Estimates for ideal, clean interfaces

- Nb$_{21}$S$_{8}$(100) grown on SrSn(010): ML-predicted r2SCAN+rVV10 work of interfacial separation 1.29 J m-2
- LaCu$_{2}$(10$\bar{1}$0) grown on Ag(110): ML-predicted r2SCAN+rVV10 work of interfacial separation 2.66 J m-2